These calculated values have been blurred a little, so none is exact.

The entry for Te in Mo at 500 K records the approximate r2SCAN grain-boundary segregation free energy ΔG_seg as about -1.2 eV.
The predicted ideal work of separation (W_sep) for molybdenum(110) deposited on gadolinium oxide (110) (remark: this method failed a lab check: work of separation), using approximate r²SCAN+rVV10, is 1.4 J/m2.
This section concerns Be5Au on H-terminated diamond(110) (remark: this method failed its lab check), whose ΦBn in approximate r²SCAN with HSE06 band edges is 4.92 eV.
What does approximate r2SCAN give for the dopant energy in bulk Si relative to bulk Si₀.₇₅Ge₀.₂₅ of indium occupying germanium or silicon sites at the interface of silicon grown on (001)-oriented Si₀.₇₅Ge₀.₂₅ (incorporated dose: 1.66x10^14 at/cm2) (remark: the alloy is an ordered stand-in)? 0.15 eV.
Question: For an oxygen–titanium divacancy (Va_O–Va_Ti) in rutile titanium dioxide (P4₂/mnm) (remark: sensitive to the host's soft mode), what is the lowest energy found at a separation of 3.56 Å relative to the nearest-neighbor pair (charge state -2) in approximate r2SCAN? Answer: 1.01 eV.
Approximate r2SCAN predicts the highest transition-state energy among solute hops for diffusion of Al-site Nb via Al vacancies in aluminum to be 1.65 eV.
Question: For Zr-site Hf adjacent to O-site N (Hf_Zr–N_O) in monoclinic zirconia, what is the metastable (0/-) thermodynamic transition level below the conduction band edge in approximate HSE06? Answer: about 3.59 eV.
The approximate HSE06 result for the E(Si site, interior of Si) − E(main interface site) of selenium substituted for germanium or silicon at the interface of Si₀.₅Ge₀.₅ grown on Si(001) (incorporated dose: 1.69x10^14 at/cm2) (remark: the alloy is an ordered stand-in) is about -0.02 eV.
The approximate HSE06 data give the metastable (5+/4+) thermodynamic transition level below the conduction band edge for O-site C adjacent to O-site N (C_O–N_O) in HZO (Pc, compositionally ordered alloy) (remark: C_O–N_O(+5) may not be converged; a level of C_O–N_O may be missing) as 1.8 eV.
Density functional theory with approximate HSE06+SOC puts the CBM of Al₀.₁₈₇₅Ga₀.₈₁₂₅P₀.₈₇₅Sb₀.₁₂₅ relative to Al₀.₅Ga₀.₅P for an AlGaP (50% Al)/Al₀.₁₈₇₅Ga₀.₈₁₂₅P₀.₈₇₅Sb₀.₁₂₅ heterostructure grown on Al₀.₅Ga₀.₅P(001) at about 0.02 eV.
For an interfacial Ge impurity occupying the Al, Ga or In site in the In₀.₅Al₀.₅As-on-In₀.₅Ga₀.₅As(001) heterostructure (incorporated dose: 1.44x10^14 at/cm2), the energy of partitioning from In₀.₅Ga₀.₅As into In₀.₅Al₀.₅As at the approximate r2SCAN level of theory is 0.08 eV.
The approximate r2SCAN result for the segregation energy relative to bulk silicon of substitutional N on Ge or Si sites at the Ge/Si(001) interface (incorporated dose: 1.69x10^14 at/cm2) (remark: another sort of site lies lower) is -0.08 eV.
